These calculated values have been blurred a little, so none is exact

Sc at a site normally held by Zr and Cl at a site normally held by O on neighbouring sites in monoclinic ZrO2 (space group P21/c) was studied in approximate HSE06 (remark: the host may rearrange around Cl_O–Sc_Zr(+4)), where its ε(+4/+2) − E_V equals 0.16 eV.
The Y_Hf substitutional defect next to N at a site normally held by O in monoclinic HfO2 was studied in approximate HSE06 (remark: the host may rearrange around N_O–Y_Hf(+5); N_O–Y_Hf(+5) may not be converged), where its (+5/+4) level measured from the valence band maximum equals 0.47 eV.